These calculated values have been blurred a little, so none is exact

compound & space group & system & method & transition level above valence band (+1/0) [eV] \\
\hline
monoclinic HfO2 & P21/c & Si on Hf's site next to Si on Hf's site & approximate hybrid DFT (HSE06) & 1.4 \\